ML-HSE06 + SOC gives GaAs₀.₁₈₇₅Sb₀.₈₁₂₅/In₀.₁₂₅Al₀.₈₇₅Sb, coherently strained to (001)-oriented GaAs (remark: this method failed a lab check) a VBO (GaAs₀.₁₈₇₅Sb₀.₈₁₂₅ − In₀.₁₂₅Al₀.₈₇₅Sb) of 0.19 eV.
ML-HSE06 + SOC predicts that GaAs₀.₃₇₅Sb₀.₆₂₅/In₀.₃₇₅Ga₀.₆₂₅As, coherently strained to (001)-oriented InP (remark: this method failed a lab check) has a VBO (GaAs₀.₃₇₅Sb₀.₆₂₅ − In₀.₃₇₅Ga₀.₆₂₅As) of 0.45 eV.